Estimated by a model fitted to DFT

When Pmn21 WTe2(001) on Pnnm Pd2B(010) is calculated with surrogate r²SCAN+rVV10, the ideal work of separation (W_sep) is 1.02 J m-2.

We ran surrogate r²SCAN+rVV10 on Pd4S(100) on a Ti2O3(01-12) substrate and found that its ideal work of separation (W_sep) is 2.52 J m-2.